Machine-learning estimates, not calculations

| Compound | Method | Remark | Interface separation energy [J m⁻²] |
|---|---|---|---|
| ThSiO₄(110) [I4₁/amd]/ScVO₄(110) [I4₁/amd] | ML-predicted r²SCAN+rVV10 | - | 1.7 |
| NiFe₂O₄(100) [Imma] [spinel (110)]/RbGeI₃(110) [Pm3̄m] | ML-predicted r²SCAN+rVV10 | - | 0.6 |
| Bi₃Se₄(0001) [R3̄m]/LiF(100) [Fm3̄m] | ML-predicted r²SCAN+rVV10 | this method failed a lab check: work of separation | 0.2 |
| P-3m1 Ag2F(10-10) on Fd-3m Ti2C(110) | ML-predicted r²SCAN+rVV10 | - | 3.9 |